Rough figures, taken from calculations and perturbed at random

{"compound": "InGaZnO4", "space_group": "P2/m", "system": "nearest-neighbour pair of Mg substituting for Zn and one F atom in an interstitial position, an ordered alloy", "method": "approximate HSE06", "remark": "Mg_Zn–F_i(+1) can rearrange into a lower defect; Mg_Zn–F_i can rearrange into a lower defect; the host may rearrange around Mg_Zn–F_i(+1)", "location of ε(+1/0) above the valence band edge [eV]": 0.56}
{"compound": "β-Ga2O3", "system": "nitrogen replacing an oxygen atom beside calcium substituting for gallium", "method": "approximate HSE06", "ε(-1/-2) referenced to the valence band edge [eV]": 3.06}
{"compound": "zircon (ZrSiO4)", "system": "La substituting for Zr and substitutional La on the Zr site on neighbouring sites", "method": "approximate HSE06", "location of ε(+2/0) above the valence band edge [eV]": 0.02}
{"compound": "4H-SiC", "system": "complex of substitutional N on the C sublattice and N substituting for C", "method": "approximate HSE06", "remark": "N_C–N_C(+1) may not be converged", "+1/0 thermodynamic level (from VBM) [eV]": 2.92}
{"compound": "monoclinic ZrO2", "space_group": "P21/c", "system": "Ga_Zr-Nb_Zr pair", "method": "approximate HSE06", "remark": "the host may rearrange around Ga_Zr–Nb_Zr(+2)", "position of the +2/+1 level above the VBM [eV]": -0.29}
{"compound": "polar orthorhombic HfO2", "system": "C_O-F_O complex", "method": "approximate HSE06", "transition level above valence band (+2/+1) [eV]": 2.78}
{"compound": "θ-Al2O3", "system": "N_O substitutional defect next to substitutional Ga on the Al site", "method": "approximate HSE06", "ε(0/-1) above the valence band maximum [eV]": 2.43}
{"compound": "rock-salt MgO", "system": "F_O-Sc_Mg pair", "method": "approximate HSE06", "transition level above valence band (+2/+1) [eV]": 6.25}